A fitted model's guesses for possibly hypothetical materials

With ML-r²SCAN, we obtain for the (0001) face of trigonal MgIrAsO<sub>6</sub> (space group P-31c) a work function φ of 6.83 eV.
With ML-r²SCAN, we obtain for a Ni<sub>2</sub>In/ZnS(001) stack a γ<sub>int</sub> of 0.45 J m⁻².
Calculations on a neutral S vacancy in LiCd2InS4 (space group Cm) (S-rich) with ML-r2SCAN+rVV10 yield an E<sub>f</sub> of 2.07 eV.
Calculations on monoclinic Co<sub>4</sub>S<sub>9</sub> (space group C2/c) with ML-r²SCAN yield a bulk modulus B<sub>0</sub> of 109 GPa.
With ML-HSE06, we obtain for a Mn-on-Zn substitution (Mn<sub>Zn</sub>) in hexagonal ZnO (space group P6<sub>3</sub>mc) (remark: further charges may be stable) an E(1+/0) - E<sub>VBM</sub> of 0.94 eV.
With ML-r²SCAN, we obtain for the Au–F antisite pair in tetragonal F<sub>2</sub>Au (space group P4) (charge: 0) an energy required to interchange two atoms on nearby lattice sites of 2.48 eV.
Calculations on tetragonal UAsP (space group P4/nmm) with ML-HSE06 yield a predicted electronic band gap of 0.00 eV.
With ML-r2SCAN+rVV10, we obtain for trigonal Pb<sub>2</sub>CdBr<sub>6</sub> (space group P-3) a bulk modulus B<sub>0</sub> of 19.0 GPa.
Calculations on La6BeFeO12 (space group P21) with ML-PBEsol+U yield a high-frequency dielectric constant of 5.51.
With ML-r²SCAN, we obtain for Si-Al-Y-O glass (cation ratio Si:Al:Y = 83:11:6) (remark: a learned potential made the glass) a formation energy of -2.98 eV atom⁻¹.
Calculations on SiScTaTiON glass (30.9 at.% Si, 2.6 at.% Sc, 2.2 at.% Ta, 1.5 at.% Ti, 39.5 at.% O and 23.2 at.% N) with ML-HSE06 (remark: a learned potential made the glass) yield a predicted electronic gap counting tail states of 3.42 eV.
With ML-HSE06, we obtain for monoclinic Na<sub>5</sub>NbO<sub>5</sub> (space group C2/m) a predicted electronic band gap of 4.06 eV.